Rough figures, taken from calculations and perturbed at random

approximate DFT-HSE06 predicts that N on the O site paired with Sr on the La site in rhombohedral LaAlO3 [R-3c, #167] has an E_bind ((N_O-Sr_La)^{+2} from N_O^{+3} + Sr_La^{-1}, > 0 is attractive) of 0.14 eV.

approximate DFT-HSE06 predicts that Al on the Ti site paired with H in an interstitial position in antiferrodistortive SrTiO3 (remark: sensitive to the host's soft mode; the perfect host can distort, which the reference lacks) has an E_bind ((Al_Ti-H_i)^{+1} from Al_Ti^{0} + H_i^{+1}, > 0 is attractive) of 0.25 eV.